| crystal | theory | valence band discontinuity ΔEv (positive if higher in MgS) [eV] |
|---|---|---|
| magnesium sulfide (100) [Fm-3m]/calcium cyanamide (01-12) [R-3m] | ML-r2SCAN+rVV10 with HSE06 band edges | 0.53 |